Neural-network predictions for possibly hypothetical materials (not first-principles results).

SnPtF6 [P-1], at 300 K
functional: ML-r²SCAN
isotope-pure lattice thermal conductivity (LTC): 2.97 W/(m K)